Estimated by a model fitted to DFT

α-tin monoxide, nearest-neighbor Si_Sn–K_Sn pair | ML-HSE | binding energy (positive if they attract) (Fermi level at mid-gap): 0.32 eV
monoclinic hafnium oxide [P2₁/c], nearest-neighbor La_Hf–B_Hf pair | ML-estimated HSE | binding energy (positive if they attract) (B_Hf(-1) + La_Hf(-1) → B_Hf–La_Hf(-2)): 0.7 eV
zinc-blende cadmium telluride [F4̄3m], nearest-neighbor Teᵢ–Feᵢ pair | estimated HSE | binding energy (positive if they attract) (Fermi level at the conduction band's bottom): 0.39 eV
rock-salt magnesium oxide, nearest-neighbor S_O–F_O pair | ML-estimated HSE | binding energy (positive if they attract) (between neutral defects): 0.15 eV